Surrogate-model predictions for real and hypothetical materials (not first-principles results).

Task: estimate the ML-r²SCAN result for Te3Ti4 (P6_3/m).
Answer: plasma frequency 1.6 eV

Q: What does ML-HSE06 + SOC give for an InAs/In0.6875Al0.25Ga0.0625As0.9375P0.0625 heterostructure, strained to Ge (110) (remark: this method failed a lab check)?
A: The electron barrier from the first layer into the second is 0.4 eV.

Task: estimate the ML-r²SCAN+rVV10 result for C13H11NO5 (P-1).
Answer: electron effective mass 7 m_e

Task: estimate the ML-HSE result for Sn on Al's site in MgInAlSiS6 (P31) (remark: further charges may be stable).
Answer: transition level above valence band (+1/0) 2.0 eV